At the ML-r2SCAN level, CaNdAlO$_4$ (space group Cmmm) shows a c$_v$ at 298 K of 0.485 kJ/(kg K).

According to ML-r2SCAN, NiMgBr$_4$ (space group P2/c) has a D$_{calc}$ of 4.28 g/cm³.

According to ML-r2SCAN+rVV10, P63/mmc Zr(0001) on P63/mmc AlTi4N3(0001) has a shortest interatomic distance across the interface of 2.76 Å.

According to ML-r2SCAN+rVV10 shifted to the HSE06 gap, CaNp$_2$ClF$_{15}$ (space group P2$_1$) has an Abbe number V$_d$ of 23.1.